Estimated by a model fitted to DFT

Crystal & Functional & Remark & Result \\
\hline
I4/mmm WSi2(101) on I4/mcm Zr2Si(101) & estimated r²SCAN+rVV10 & - & work of interfacial separation 3.8 J/m2 \\
titanium ditelluride (0001) [P3̄m1] grown on tin selenide (111) [Cmcm] & estimated r²SCAN+rVV10 & this method failed a lab check: work of separation & work of interfacial separation 0.3 J/m2 \\
ruthenium dioxide (101) [P4₂/mnm] grown on CoPt(100) [P4/mmm] & estimated r²SCAN+rVV10 & - & work of interfacial separation 2.9 J/m2 \\
IrGe₄(101̄1) [P3₁21] grown on HfRu(110) [Pm3̄m] & estimated r²SCAN+rVV10 & - & work of interfacial separation 3.3 J/m2 \\
praseodymium(0001) [P6₃/mmc] grown on silicon(100) [Fd3̄m] & estimated r²SCAN+rVV10 & this method failed a lab check: work of separation & work of interfacial separation 2.8 J/m2 \\
CoPt(101) [P4/mmm] grown on NbAu₂(101̄0) [P6/mmm] & estimated r²SCAN+rVV10 & - & work of interfacial separation 5 J/m2 \\
film of strontium(001) on rutile-structured silica(110) & estimated r²SCAN+rVV10 & this method failed a lab check: a work of adhesion's change between two substrates & work of separation (WoS) 1.3 J/m2 \\
Fdd2 Au2O3(010) on Pmc21 AlInN2(100) [wurtzite (11-20)] & estimated r²SCAN+rVV10 & - & work of interfacial separation 3 J/m2 \\
P42/mnm TaO2(110) on P-6m2 TaN(10-11) & estimated r²SCAN+rVV10 & - & work of interfacial separation 3 J/m2 \\
tungsten(100) [Im3̄m] grown on cadmium sulfide (112̄0) [P6₃mc] & estimated r²SCAN+rVV10 & this method failed a lab check: work of separation & work of interfacial separation 2.5 J/m2 \\
cadmium(101̄1) [P6₃/mmc] grown on rhodium(100) [Fm3̄m] & estimated r²SCAN+rVV10 & - & work of interfacial separation 3.5 J/m2 \\
phosphorus(010) [Cmce] grown on copper germanium selenide (010) [Cc] & estimated r²SCAN+rVV10 & - & work of interfacial separation 0.2 J/m2 \\